Surrogate-model predictions

Formula & Symmetry & Case & Functional & Result \\
\hline
HfO2 & Pca21 & K_Hf-Na_Hf complex & ML-estimated HSE06 & binding energy in the neutral charge state 1.87 eV \\
β-SiC & - & substitutional Bi on the C sublattice next to a Cr atom at an interstitial site & estimated HSE06 & binding energy with the Fermi level at the conduction band's bottom 0.65 eV \\